Estimates, from a fitted model

For each compound: ML-estimated volume per atom V₀ [Å³]; ML-estimated thermal conductivity κ [W/(m K)]
Cs2Ge17Au18 is 20.8, 13.7
K4Mg3I10 is 37.5, 0.62
HI2NO4S2 is 19.61, 1.30
AgSbSF is 20.0, 0.60
AgSI4O3F9 is 18.18, 0.64
Ba5TmB3H4O13 is 13.36, 1.45
Rb3Fe2SbPtSe5 is 28.9, 0.82
Li2Sr2Ge2O7 is 13.45, 2.13